Surrogate-model predictions for known or invented materials

With ML-r2SCAN+D3, we obtain for amorphous Ge18Si18As13Se35S16 (remark: a learned potential made the glass) an E_form of -0.25 eV per atom. Calculations on La₃Lu₃RhO₄ in C2/c, monoclinic with ML-DFT-r2SCAN yield a resistivity ρ at 300 K of 82 uOhm cm. Calculations on the YRuGaSb₃ (001) surface in P4₂/mmc, tetragonal with ML-r2SCAN+rVV10 yield a γ_surf of 0.71 J m⁻². Calculations on non-crystalline iron-tungsten-boron-phosphorus (63 at.% Fe, 6 at.% W, 11 at.% B and 20 at.% P) with ML-DFT-r2SCAN (remark: a learned potential made the glass) yield a mass per unit volume of 7.81 g/cc. With ML-r2SCAN with HSE06 band edges, we obtain for a niobium dopant on a tin site in barium hexafluorostannate in R3̄, rhombohedral (at the chemical potential limit most favorable to the defect) (remark: further charges may be stable) a defect formation energy E^f for a mid-gap Fermi level of -0.41 eV. With ML-DFT-r2SCAN, we obtain for TaAl3 on GaSb(001) an interfacial energy γ of 1.32 J m⁻². Calculations on the HfO₂/Ir₃Rh interface with ML-DFT-r2SCAN (remark: a learned potential made the glass; this method failed a lab check) yield an effective work function (EWF) of 4.75 eV. With ML-r2SCAN+rVV10, we obtain for amorphous Zn67Sb23W10 oxide (remark: a learned potential made the glass) an E-modulus of 88 GPa. Calculations on B and Mn on each other's sites in CeMn2B2 in Fddd (charge: 0) with ML-DFT-r2SCAN yield a formation energy of a pair of neighbouring anti-site defects of 2.71 eV. With an ML model of a learned potential, we obtain for Si₂₅.₆Al₉.₈Sc₂.₃O₄₈.₇N₁₃.₇ glass a density (d) of 2.63 g/cc. Calculations on a film of Re (0001) on Ti-ended CaTiO₃ (010) with ML-r2SCAN+rVV10 (remark: this method failed a lab check) yield a work of separation of 1.82 J m⁻². Calculations on the GaAs/Zn₀.₅₆₂₅Cd₀.₁₈₇₅Mg₀.₂₅Se heterojunction, pseudomorphic on InP(001) with ML-HSE06+SOC (remark: this method failed a lab check) yield a conduction band lineup (second layer measured from the first layer) of 0.30 eV. With an ML model of the study of a defect (r2SCAN+rVV10, against HSE06's band edges), we obtain for Ba on Cs's site in Cs3IF2 in Immm (remark: further charges may be stable) a defect formation energy for a midgap Fermi level, minimized over the allowed atomic chemical potentials of -0.62 eV. With ML-r2SCAN+rVV10 with HSE06 band edges, we obtain for monolayer HfSe₂ supported on NiSi₂ (110) (remark: this method failed a lab check) a φ_Bn of 0.30 eV. Calculations on the Ni–Ti exchange defect in Ti₂Ni in I4/mcm, tetragonal (charge: 0) with ML-DFT-r2SCAN yield a formation energy of a pair of neighbouring anti-site defects of 1.27 eV. Calculations on Sc₂₃.₈Na₇.₅P₇.₁Nb₁.₂O₆₀.₃ glass with ML-r2SCAN with HSE06's shift (remark: a learned potential made the glass; this method failed a lab check) yield a predicted band gap energy by the Tauc method of 5.30 eV. With ML-r2SCAN+U, we obtain for Sr₂Sm₄Ni₃S₃O₁₈ in I4̄m2, tetragonal an effective mass (holes) of 3.6 m0. Calculations on Co₂FeCl₆ in Ibam, orthorhombic with ML-r2SCAN+U+rVV10 yield a predicted E_gap of 2.67 eV. Calculations on Ba₂Zn₂Bi₃ in Cmcm, orthorhombic with ML-r2SCAN+rVV10 yield a predicted E_gap of 0.00 eV. With ML-DFT-HSE06, we obtain for a fluorine dopant on an oxygen site in C₂H₅NaO₆P₂Zn in P2₁/c, monoclinic (remark: further charges may be stable) a (0/−1) thermodynamic transition level above the valence band edge of 4.56 eV. Calculations on the GaSb/CdSe heterojunction, pseudomorphic on AlSb(110) with ML-HSE06+SOC (remark: this method failed a lab check) yield a conduction band lineup (second layer measured from the first layer) of -0.61 eV. Calculations on a neutral Sr vacancy in Sr2Cr2Cu in Immm (Sr-rich) with ML-DFT-r2SCAN yield a formation energy E_f of 1.63 eV. Calculations on the ZrVIr (111) surface in Amm2, orthorhombic with ML-DFT-r2SCAN yield an OH adsorption energy using the regularized-restored SCAN (r²SCAN) functional of -2.49 eV. Calculations on MgS (100) [Fm3̄m] deposited on Ca₄As₂O (001) [I4/mmm] with ML-r2SCAN+rVV10 with HSE06 band edges yield a valence band lineup (film measured from the substrate) of -1.65 eV.